Rough figures, taken from calculations and perturbed at random.

System: the B_Si-Cl_C associate in 4H-SiC (P6_3mc, #186); functional: approximate HSE06 hybrid DFT; transition level above valence band (0/-1): 3.00 eV.
Approximate HSE06 hybrid DFT puts the migration barrier (in all three dimensions) for migration of the As_Te–V_Te pair in zinc-blende CdTe (charge state +1) at about 1.40 eV.
The short answer is that the approximate HSE06 hybrid DFT binding energy (positive if they attract) (Ca_Zr(0) + La_Zr(0) → Ca_Zr–La_Zr(0)) for Ca on Zr's site next to La on Zr's site in monoclinic ZrO2 (P21/c) (remark: the host may rearrange around Ca_Zr–La_Zr(0); the host may rearrange around Ca_Zr(0)) is about 0.3 eV.
The approximate r2SCAN meta-GGA functional places the lowest energy found relative to the nearest pair (charge -2, 3.98 Å apart) for the N_S-Ta_Mo associate in 2H-MoS2 at about -0.05 eV.
For the electron barrier from the lower sheet into the upper for the BN/PtSeTe vdW heterojunction, the approximate r2SCAN+rVV10 with HSE06 band edges value is 2.71 eV.
Within the approximate HSE06 hybrid DFT approximation, the binding energy (positive if they attract) (F_i(-1) + H_i(+1) → F_i–H_i(0)) for the F_i-H_i associate in Ge-I takes the value about 0.6 eV.
For the segregation energy from the bulk of the antimony impurity occupying silicon site 1 in plane 3, surrounded by 4 Si, at an amorphous Mo0.33Si0.67 contact on silicon (sample 2), approximate HSE06 with spin–orbit coupling yields about -0.7 eV.
The entry for Au_i diffusion in 4H-SiC (charge state +1) records the approximate r2SCAN meta-GGA migration barrier (within the (0 0 1) plane) as 0.81 eV.
For W on Hf's site next to interstitial H in monoclinic HfO2 (P21/c), approximate HSE06 hybrid DFT gives the transition level below conduction band (0/-1) as about 1.06 eV.
Property: migration barrier (in all three dimensions); system: B_i diffusion in α-quartz GeO2 (charge state +1); approximate HSE06 hybrid DFT value: about 2.84 eV.
Applied to NiSi3P4 (102) with an YMg (110) overlayer (remark: this method failed a lab check: a barrier's change between two metals on one substrate), approximate r2SCAN+rVV10 with HSE06 band edges gives the electron barrier as 0.09 eV.
Modelling Ge/In0.625Ga0.375P on Ge(110) with approximate HSE06 with spin–orbit coupling, one finds that the hole barrier from the first layer into the second is 1.07 eV.
The value we adopt for the approximate HSE06 hybrid DFT metastable transition level below conduction band (+1/0) of the C_O-Hf_In associate in bixbyite In2O3 (Ia-3, #206) is -0.5 eV.
Result for Sn on Ga's site next to interstitial O in beta-Ga2O3 (C2/m) (remark: Sn_Ga–O_i(+1) is lower with its parts further apart), approximate r2SCAN meta-GGA level, transition level above valence band (+2/+1): about 0.69 eV.
The upper bound on the migration barrier (in all three dimensions) that approximate r2SCAN meta-GGA assigns to W_i diffusion in hexagonal La2O3 (charge state +2) is about 3.0 eV.
The entry for Hf on Zr's site next to Nb on Zr's site in monoclinic ZrO2 (P21/c) records the approximate HSE06 hybrid DFT binding energy (positive if they attract) (between neutral defects) as about 0.18 eV.
